a-S-Ga-Ge-Te (21 at.% Ga, 15 at.% Ge and 8 at.% Te, balance S) by ML-HSE06 (remark: a learned potential made the glass) -> estimated gap without tail states 2.44 eV